| Formula | Symmetry | System | Functional | Remark | Result |
|---|---|---|---|---|---|
| a-B10Co61Fe29 | - | - | ML-DFT-r2SCAN | a learned potential made the glass; the modulus is about 15% above a fully relaxed glass's | Young's modulus 162 GPa |
| tetragonal Bi2Nb2O2SeS | P4mm | neutral point defect Va(Bi), Bi-rich | ML-DFT-r2SCAN | - | formation energy 0.16 eV |
| monoclinic Ta5C2 | C2/c | (31-1) facet | ML-DFT-r2SCAN | - | work function 4.00 eV |
| tetragonal LiAlSiSn4As12 | P4/nmm | point defect Cu(i) | an ML model of the study of a defect (r2SCAN, against HSE06's band edges) | further charges may be stable | defect's formation energy in mid-gap, under the growth that favours it 0.70 eV |
| Al4SiO8 | C2/m | Co on Al's site, in the growth that favours it most | ML-r2SCAN with HSE06 band edges | further charges may be stable | formation energy with Fermi level in mid gap 0.43 eV |
| hexagonal Hf3NiNb2Al3 | P-62m | - | ML-DFT-r2SCAN | - | shear modulus 81 GPa |
| monoclinic AgZnGaS3 | Cm | neutral point defect Va(S), S-rich | ML-r2SCAN+rVV10 | - | formation energy 2.15 eV |
| tetragonal CaZnS2 | I-42d | - | ML-DFT-r2SCAN | - | electronic permittivity by r2SCAN 4.55 |
| monoclinic CH3Cl3S | P2_1/c | - | ML-r2SCAN+rVV10 | without LO-TO splitting | highest zone-center phonon frequency 2972 cm⁻¹ |
| amorphous Zr55Ga27Sn18 oxide | - | - | ML-r2SCAN+rVV10 | a learned potential made the glass | Young's modulus 131 GPa |
| Co(0001) on BaO-ended BaTiO3(001) (cubic perovskite structure) | - | - | ML-r2SCAN+rVV10 with HSE06 band edges | - | electron barrier 1.38 eV |
| tetragonal Mn2Pt2Al | I4/mmm | (001) facet | ML-DFT-r2SCAN | - | surface energy 1.66 J/m² |
| trigonal ordered Ta0.2Nb0.8C | P-3 | - | ML-DFT-r2SCAN | - | plasma frequency 5.20 eV |
| amorphous Si83Sr17 oxide | - | - | an ML model of a learned potential | - | density 2.61 g/cm³ |
| a-Al2O3–Ca interface | - | - | ML-DFT-r2SCAN | a learned potential made the glass | unrelaxed work of separation 2.82 J/m² |
| orthorhombic Zr5Pd4Sn6 | Immm | - | ML-DFT-r2SCAN | - | mean linear thermal expansion at 300 K 10.1 ppm/K |
| monoclinic CsBiP2O7 | P2_1/c | - | ML-DFT-r2SCAN | - | hole mass 6.2 m_e |
| Mg14HgCdO16 | P4/mmm | Al on Mg's site | an ML model of the study of a defect (r2SCAN, against HSE06's band edges) | further charges may be stable | defect's formation energy in mid-gap, under the growth that favours it 1.17 eV |
| rhombohedral Y3VZn2P2S5 | R-3 | (11-23) facet, from the bulk band edges | ML-DFT-HSE06 | - | ionization potential 5.36 eV |
| orthorhombic Ru2SiO6 | Pnma | - | ML-DFT-r2SCAN | - | static dielectric constant 19.3 |
| Rb2Mg3Mo6O16 | P-3m1 | - | ML-DFT-r2SCAN | - | bulk modulus 103 GPa |
| orthorhombic SrSn(111) contact on tetragonal InGaSb2(100) [zincblende (110)], lattice match 3 | - | - | ML-r2SCAN+rVV10 with HSE06 band edges | this method failed a lab check | electron barrier 0.04 eV |
| amorphous Al79As21 oxide | - | - | ML-r2SCAN+rVV10 | a learned potential made the glass | formation energy -2.83 eV/atom |
| NbRh on β-Ga2O3(100) | - | - | ML-r2SCAN with HSE06 band edges | this method failed a lab check | electron barrier 0.35 eV |
| orthorhombic BaLuCuSe2S | Cmcm | point defect Mg(Cu) | ML-r2SCAN with HSE06 band edges | further charges may be stable | transition level above valence band (+1/0) 1.83 eV |
| fcc Sn | - | dilute-limit Si incorporation | ML-DFT-r2SCAN | - | heat of solution from its element 1.03 eV |
| tetragonal ZnBe4S5 | I-4 | neutral point defect Va(Be), Be-rich | ML-DFT-r2SCAN | - | formation energy 5.19 eV |
| Ta5VSn2 | P-4m2 | - | ML-DFT-r2SCAN | - | formation energy -0.06 eV per atom |
| BiOCl monolayer/1T-TaSe2 interface | - | - | ML-r2SCAN+rVV10 | - | unrelaxed work of separation 0.23 J/m² |
| monoclinic Al6B4Te10Se2S3 | Pm | (100) facet | ML-DFT-r2SCAN | - | surface energy 0.21 J/m² |
| ScTaAl6Tl | P-6m2 | - | ML-DFT-r2SCAN | - | shear modulus 51 GPa |
| amorphous Sb40In9Se51 | - | - | ML-DFT-r2SCAN | a learned potential made the glass | static dielectric constant 31.9 |